Estimates for ideal, clean interfaces

1. TaB(001)/Ba₂ZrO₄(001): ML-predicted r2SCAN+rVV10 (remark: this method failed a lab check: work of separation) work of separation W_sep 1.8 J m-2
2. Mo₂N(101)–Au(001) interface: ML-predicted r2SCAN+rVV10 (remark: this method has passed no lab check, and failed one on pairs that react) work of separation W_sep 2.51 J m-2